Properties predicted by machine learning for materials that may not exist (not first-principles results):

ML-DFT-HSE06 run on cobalt metasilicate (CoSiO₃) [R-3c], (10-14) face, from the bulk band edges finished: valence band maximum below the vacuum level = 7.77 eV
ML-DFT-r2SCAN run on (001) CaZn₃SiS₆ surface [I222], from the bulk band edges finished: valence band maximum below the vacuum level = 6.05 eV